ML-r2SCAN+rVV10 gives Mo<sub>2</sub>SbTa<sub>2</sub> (C2/m) a formation energy of -0.10 eV/atom.
ML-DFT (r2SCAN) predicts that N<sub>3</sub>Rb<sub>2</sub> (Fdd2) has a phonon-limited resistivity at 300 K of 82 μΩ cm.
ML-DFT (r2SCAN) gives a-Ti<sub>0.6</sub>Nb<sub>0.25</sub>Si<sub>0.15</sub>O<sub>2.12</sub> (remark: a learned potential made the glass) a static dielectric constant of 21.6.
ML-r2SCAN, quasi-harmonic to first order predicts that HfInSiTa (P-4m2) has a mean linear thermal expansion at 300 K by r2SCAN of 8.0 10⁻⁶/K.
ML-DFT (r2SCAN) predicts that an O<sub>8</sub>SnW<sub>2</sub>(100) slab (P2<sub>1</sub>3) (from the bulk band edges) has an ionization energy of 9.41 eV.
ML-DFT (r2SCAN) gives HfSc4Co11B6 (Cm) a plasma frequency of 1.90 eV.
ML-r2SCAN, quasi-harmonic to first order gives CaLaRh2 (Fm-3m) a mean linear thermal expansion at 300 K by r2SCAN of 13.1 10⁻⁶/K.
ML-DFT (r2SCAN) predicts that Ba<sub>2</sub>PRh<sub>6</sub>Zn (Cm) has a plasma frequency of 2.52 eV.